Estimated by a model fitted to DFT

We ran ML-DFT-HSE06 on Si on Ca's site next to interstitial K in CaF2 [Fm-3m] (remark: shallow levels aren't counted) and found that its transition level (-/3-) above Ev is 9.05 eV.